{"formula": "Mg3ReAu", "sg": "Cmcm, No. 63", "xc": "ML-DFT-r2SCAN", "mean interband ε2 from 800 to 2500 nm": 33.8}
{"formula": "CaYIn2Au4", "sg": "R-3m, No. 166", "xc": "ML-DFT-r2SCAN", "mean interband ε2 from 800 to 2500 nm": 42.5}